Estimated by a model fitted to DFT

{"formula": "InN(112̄0) (P6₃mc) covered by TmIn₃(111) (Pm3̄m)", "xc": "ML-estimated r²SCAN+rVV10", "remark": "this method failed a lab check: work of separation", "ideal work of separation (W_sep) [J/m2]": 1.97}
{"formula": "R-3m PtTe(0001) on R-3 CrI3(0001)", "xc": "ML-estimated r²SCAN+rVV10", "remark": "this method failed a lab check: work of separation", "ideal work of separation (W_sep) [J/m2]": 0.35}
{"formula": "CuI(100) (F4̄3m) covered by CdSe(110) (F4̄3m)", "xc": "ML-estimated r²SCAN+rVV10", "ideal work of separation (W_sep) [J/m2]": 0.35}
{"formula": "SrTe(100) (Fm3̄m) covered by SrHCl(001) (P4/nmm)", "xc": "ML-estimated r²SCAN+rVV10", "ideal work of separation (W_sep) [J/m2]": 0.24}
{"formula": "BaGeF₆(112̄0) (R3̄m) covered by TiS₂(0001) (P3̄m1)", "xc": "ML-estimated r²SCAN+rVV10", "ideal work of separation (W_sep) [J/m2]": 0.23}
{"formula": "P4/mbm Ta3B2(100) on Pm-3m CsAu(110)", "xc": "ML-estimated r²SCAN+rVV10", "remark": "this method failed a lab check: work of separation", "ideal work of separation (W_sep) [J/m2]": 1.46}
{"formula": "R3m NiS(11-20) on P63/mmc Ti3SiC2(0001)", "xc": "ML-estimated r²SCAN+rVV10", "ideal work of separation (W_sep) [J/m2]": 4.12}
{"formula": "SrCO₃(101) (Pnma) covered by Hf₃Te₂(001) (I4/mmm)", "xc": "ML-estimated r²SCAN+rVV10", "remark": "this method failed a lab check: work of separation", "ideal work of separation (W_sep) [J/m2]": 0.29}
{"formula": "TlInTe₂(110) (I4/mcm) covered by ScPt(110) (Pm3̄m)", "xc": "ML-estimated r²SCAN+rVV10", "remark": "this method failed a lab check: work of separation", "ideal work of separation (W_sep) [J/m2]": 1.53}
{"formula": "CaPtF₆(011̄2) (R3̄) covered by Au₂O₃(010) (Fdd2)", "xc": "ML-estimated r²SCAN+rVV10", "ideal work of separation (W_sep) [J/m2]": 0.88}
{"formula": "Pb(111)/Y₂SiO₅(001) stack", "xc": "ML-estimated r²SCAN+rVV10", "remark": "this method failed a lab check: a work of adhesion's change between two substrates", "separation work [J/m2]": 0.6}
{"formula": "Sn(110) (I4₁/amd) covered by PaAs₂(001) (P4/nmm)", "xc": "ML-estimated r²SCAN+rVV10", "ideal work of separation (W_sep) [J/m2]": 1.13}
{"formula": "OsAl₂(110) (I4/mmm) covered by NdGa₂(101̄1) (P6/mmm)", "xc": "ML-estimated r²SCAN+rVV10", "remark": "this method failed a lab check: work of separation", "ideal work of separation (W_sep) [J/m2]": 2.69}
{"formula": "Cu₂CdGeTe₄(110) (I4̄2m) covered by InP(110) (F4̄3m)", "xc": "ML-estimated r²SCAN+rVV10", "ideal work of separation (W_sep) [J/m2]": 0.83}
{"formula": "BaTiO₃(100) (P4mm) covered by TiB(001) (Pnma)", "xc": "ML-estimated r²SCAN+rVV10", "remark": "this method failed a lab check: work of separation", "ideal work of separation (W_sep) [J/m2]": 2.99}
{"formula": "CoAl(110) (Pm3̄m) covered by Dy(101̄1) (P6₃/mmc)", "xc": "ML-estimated r²SCAN+rVV10", "ideal work of separation (W_sep) [J/m2]": 3.17}
{"formula": "V₈N(110) (P4₂/mnm) covered by NdPt₂(100) (Fd3̄m)", "xc": "ML-estimated r²SCAN+rVV10", "ideal work of separation (W_sep) [J/m2]": 4.15}
{"formula": "F-43m GaN(110) on P42/mnm MgSb2O6(100)", "xc": "ML-estimated r²SCAN+rVV10", "ideal work of separation (W_sep) [J/m2]": 3.47}
{"formula": "GaAs(110) (F4̄3m) covered by InP(100) (F4̄3m)", "xc": "ML-estimated r²SCAN+rVV10", "ideal work of separation (W_sep) [J/m2]": 1.4}
{"formula": "Pnma SrZrO3(010) on Fm-3m Rb2O(111)", "xc": "ML-estimated r²SCAN+rVV10", "ideal work of separation (W_sep) [J/m2]": 1.32}
{"formula": "K(110)/tetragonal zirconia-type HfO₂(101) stack", "xc": "ML-estimated r²SCAN+rVV10", "remark": "this method failed a lab check: a work of adhesion's change between two substrates", "separation work [J/m2]": 0.67}
{"formula": "RbI(100) (Fm3̄m) covered by Ru₅Si₃(010) (Pbam)", "xc": "ML-estimated r²SCAN+rVV10", "remark": "this method failed a lab check: work of separation", "ideal work of separation (W_sep) [J/m2]": 0.74}
{"formula": "NbAu₂(112̄0) (P6/mmm) covered by Y₂C₃(100) (I4̄3d)", "xc": "ML-estimated r²SCAN+rVV10", "ideal work of separation (W_sep) [J/m2]": 2.72}
{"formula": "K₃AuO(110) (Pm3̄m) covered by ThRh₃(110) (Pm3̄m)", "xc": "ML-estimated r²SCAN+rVV10", "remark": "this method failed a lab check: work of separation", "ideal work of separation (W_sep) [J/m2]": 1.62}